Machine-learning estimates for materials that may not exist:

Crystal	Space group	Functional	Crystallographic density D_x [g/cm3]
La3Au3Al	C2/m	ML-r2SCAN meta-GGA	9